Machine-learning estimates for real and hypothetical materials (not calculations).

Calculations on a-S89Sb8Si3 with an ML model of a learned potential yield a specific mass of 2.33 g/cm^3.

Calculations on a-Se94Ge6 with an ML model of a learned potential yield a specific mass of 4.03 g/cm^3.

Calculations on a-Se84As16 with an ML model of a learned potential yield a specific mass of 4.14 g/cm^3.

Calculations on a-Ga0.65Ta0.24Sc0.11O1.52N0.15 with an ML model of a learned potential yield a specific mass of 5.28 g/cm^3.

Calculations on a-S84Sb9Si7 with an ML model of a learned potential yield a specific mass of 2.34 g/cm^3.

With an ML model of a learned potential, we obtain for a-Si0.83Sc0.11Ta0.06O1.16N0.54 a specific mass of 3.05 g/cm^3.

Calculations on a-SiO2-TiO2 (45 mol% TiO2, balance SiO2) with an ML model of a learned potential yield a specific mass of 2.84 g/cm^3.

With an ML model of a learned potential, we obtain for a-S42As34Ge24 a specific mass of 3.47 g/cm^3.

With an ML model of a learned potential, we obtain for amorphous Si20Ge11S55Se14 a specific mass of 2.13 g/cm^3.

Calculations on a-SiO2-Y2O3 (molar ratio 71:29) with an ML model of a learned potential yield a specific mass of 3.66 g/cm^3.

Calculations on a-S52Sb25As13Ga10 with an ML model of a learned potential yield a specific mass of 4.03 g/cm^3.

Calculations on a-S38Ge36As26 with an ML model of a learned potential yield a specific mass of 3.80 g/cm^3.

Calculations on a-Ta2O5-SiO2-SrO (molar ratio 28.2:48.7:23.1) with an ML model of a learned potential yield a specific mass of 5.05 g/cm^3.

Calculations on a-Si0.55Sc0.45O1.25N0.35 with an ML model of a learned potential yield a specific mass of 3.09 g/cm^3.

Calculations on a-S75Ga14Sb9Ge2 with an ML model of a learned potential yield a specific mass of 2.94 g/cm^3.

With an ML model of a learned potential, we obtain for amorphous Si68Mg21Sc11 oxynitride with 21% N a specific mass of 2.70 g/cm^3.

Calculations on amorphous Al52Si40La8 oxide with an ML model of a learned potential yield a specific mass of 2.91 g/cm^3.

With an ML model of a learned potential, we obtain for a-Si0.91Ti0.09O1.38N0.41 a specific mass of 2.51 g/cm^3.

With an ML model of a learned potential, we obtain for amorphous Sb20Ge14Si10Se28Te28 a specific mass of 4.85 g/cm^3.

With an ML model of a learned potential, we obtain for a-Te82Ge18 a specific mass of 5.43 g/cm^3.

With an ML model of a learned potential, we obtain for amorphous As25Sb8Si5Te54Se8 a specific mass of 5.26 g/cm^3.

With an ML model of a learned potential, we obtain for a-Ta0.58Si0.42O1.47N0.54 a specific mass of 5.49 g/cm^3.

With an ML model of a learned potential, we obtain for a-SiScYOxNy (Si:Sc:Y = 81:11:8, O:N = 60:40) a specific mass of 2.99 g/cm^3.

With an ML model of a learned potential, we obtain for a-SrO-SiO2-Al2O3 (molar ratio 50.5:39.6:9.9) a specific mass of 3.53 g/cm^3.